Machine-learning estimates, not calculations

Ag(001)/Fe2P-type Pd$_2$Si(0001) interface by ML-estimated r2SCAN+rVV10 (remark: this method has passed no lab check, and failed one on pairs that react) -> ideal work of separation (W$_{sep}$) 2.32 J/m²